Surrogate-model predictions

* film of Re(0001) on TiB(210): ML-r²SCAN+rVV10 (remark: this method has passed no lab check, and failed one on pairs that react) work of separation 5.64 J/m^2
* film of monoclinic As2Te3(001) on trigonal CaI2(0001): ML-r²SCAN+rVV10 work of separation 0.19 J/m^2